## Cu2InS3 [Pnma]
ML-r²SCAN results
lead of parallel spins over the best other order: -2 meV per magnetic atom

## AcSb₂ [P4/nmm, No. 129]
ML-r2SCAN+rVV10 results
states at Fermi level with spin-orbit coupling: 0.489 per eV per atom

## Mn₁₁H₁₃Br₂N₃Ni [P-1, No. 2]
ML-r2SCAN+rVV10 results
electron density of states mass: 2.8 m_e

## ThCl₂Br₂ [R-3m, No. 166]
ML-r2SCAN+rVV10 shifted to the HSE06 gap results
refractive index at 589 nm (across c): 1.96

## YbAgSb [Pnma]
ML-r2SCAN+rVV10 results
interband ε2 (1.25 eV): 7.8

## Ba₂B₃SbTe₆Se₂ [P-1, No. 2]
ML-r2SCAN+rVV10 and r2SCAN results
electron polaron binding: 25 meV

## Sr₄Pt₃Fe [Pmm2, No. 25]
ML-r2SCAN+rVV10 results
Young's modulus: 61 GPa

## Ca₂Ag₂Zn₁₅ [R-3m, No. 166]
ML-r²SCAN results
colour CIELAB (L*): 86.4

## La₆Ge₂BiSe₃ [C2/m, No. 12]
ML-r2SCAN+rVV10 results
net magnetic moment: 0.001 μB/atom

## Mo₂Ni₃As [P6₃/mmc, No. 194]
ML-r²SCAN results
spin polarisation of current: 10 %

## AgIn₂Sn [P4/mmm, No. 123]
ML-r²SCAN results
reflectance (450 nm): 86.4 %

## GeTiO₄ [I4₁md, No. 109]
ML-r²SCAN results
strongest infrared line: 231 cm-1